Estimated by a model fitted to DFT

When cubic V(110) with a tetragonal MoB(001) overlayer is calculated with ML-predicted r2SCAN+rVV10, the work of separation is 5.83 J/m².